Properties predicted by machine learning for possibly hypothetical materials (not calculations).

* monoclinic Sr3Al3NbSi2O14 (P21/c), neutral Sr vacancy defect, Sr-rich growth conditions: ML-r2SCAN ΔEf 11.1 eV
* YBiO (P-1), neutral O vacancy, O-rich: ML-r2SCAN ΔEf 6.0 eV
* tetragonal HfNiPtCu (I-4m2), neutral Ni vacancy defect, Ni-rich growth conditions: ML-r2SCAN ΔEf 1.3 eV
* hexagonal Cu6AuGe (P-6m2), neutral Au vacancy defect, Au-rich growth conditions: ML-r2SCAN+rVV10 ΔEf 1.2 eV
* Y2Sn16Ag (R3m), neutral Y vacancy, Y-rich: ML-r2SCAN ΔEf 2.8 eV
* triclinic KBiTi2O6 (P1), neutral O vacancy defect, O-rich growth conditions: ML-r2SCAN ΔEf 4.4 eV
* ErNiB4 (Pbam), neutral Ni vacancy, Ni-rich: ML-r2SCAN ΔEf 2.1 eV
* monoclinic SrTa2O6 (C2/m), neutral O vacancy defect, O-rich growth conditions: ML-r2SCAN ΔEf 6.3 eV
* tetragonal HfPt4 (I4/m), neutral Pt vacancy defect, Pt-rich growth conditions: ML-r2SCAN ΔEf 1.2 eV
* tetragonal Al4GeTe4 (P-421c), neutral Al vacancy defect, Al-rich growth conditions: ML-r2SCAN ΔEf 2.4 eV
* monoclinic Sr6Ag2Au (P21/c), neutral Au vacancy defect, Au-rich growth conditions: ML-r2SCAN ΔEf 1.7 eV
* orthorhombic GaTaO4 (Pbcn), neutral O vacancy defect, O-rich growth conditions: ML-r2SCAN ΔEf 5.5 eV
* orthorhombic Cu2Si4Rh4Au5 (Pnma), neutral Rh vacancy defect, Rh-rich growth conditions: ML-r2SCAN ΔEf 1.6 eV
* Pd7S2 (P21/c), neutral Pd vacancy, Pd-rich: ML-r2SCAN ΔEf 0.5 eV
* trigonal Ba3ScTe2O9 (P-3m1), neutral O vacancy defect, O-rich growth conditions: ML-r2SCAN ΔEf 2.8 eV
* triclinic Sn8H12O4 (P-1), neutral H vacancy defect, H-rich growth conditions: ML-r2SCAN+rVV10 ΔEf 0.9 eV
* hexagonal GdTa7Te19 (P-6c2), neutral Te vacancy defect, Te-rich growth conditions: ML-r2SCAN ΔEf 1.6 eV
* tetragonal NiHf2Pt2 (I4/mmm), neutral Pt vacancy defect, Pt-rich growth conditions: ML-r2SCAN ΔEf 2.5 eV
* triclinic Ca3YGaBiB3O12 (P-1), neutral Y vacancy defect, Y-rich growth conditions: ML-r2SCAN ΔEf 12.9 eV
* LiIn14RuO24 (P-1), neutral O vacancy, O-rich: ML-r2SCAN ΔEf 3.3 eV
* cubic LiBa4B3N6 (Im-3m), neutral Li vacancy defect, Li-rich growth conditions: ML-r2SCAN ΔEf 2.7 eV
* Pr2Zr2O7 pyrochlore, neutral O vacancy defect, O-rich growth conditions: ML-r2SCAN ΔEf 6.3 eV
* tetragonal CaPd4Y2 (I4/mmm), neutral Pd vacancy defect, Pd-rich growth conditions: ML-r2SCAN ΔEf 1.4 eV
* orthorhombic ordered Ga0.2Al0.8P (Cmc21), neutral P vacancy defect, P-rich growth conditions: ML-r2SCAN+rVV10 ΔEf 4.4 eV